Estimated by a model fitted to DFT

ML-estimated r2SCAN+rVV10 predicts that orthorhombic Nb2B3(010)/cubic LiCl(100) (remark: this method failed a lab check: work of separation) has a work of separation per unit area of 0.46 J/m^2.